ML-r2SCAN with HSE06 band edges predicts that silicon at the gallium position (SiGa) in GaInP₂ (R3m) (remark: further charges may be stable) has a transition level above valence band (0/-1) of 1.7 eV.